Please note that all values here are machine-learned estimates of the indicated method's results, not actual calculations or measurements. Some random noise has been added.

Within the ML-estimated r2SCAN+rVV10 approximation, the work of separation after relaxation for Cu(111) on α-cristobalite-structured SiO2(101) with 3.7e14 C atoms per square centimetre trapped beneath the film (remark: this method failed a lab check: a work of adhesion's change between two substrates) takes the value 0.59 J m⁻².
Method: ML-estimated r2SCAN+rVV10; property: interfacial work of separation; structure: a layer of Pd(111) on a substrate of MgAl2O4(001) with B at 8.4 atoms per nm² sandwiched between them (remark: this method failed a lab check: a work of adhesion's change between two substrates); value: 0.7 J m⁻².
Q: What is the ML-estimated r2SCAN+rVV10 impurity-modified work of separation for an overlayer of Ag(111) on OsO2(101) with Mn at an areal density of 3.1 nm^-2 at the buried interface (remark: this method has passed no lab check, and failed one on pairs that react)? A: 1.5 J m⁻².
The ML-estimated r²SCAN functional places the impurity-modified work of separation for Os(0001) on Nb2O5(111) with H at an areal density of 4.0 nm^-2 between them (remark: not checked against measurements) at 1.0 J m⁻².
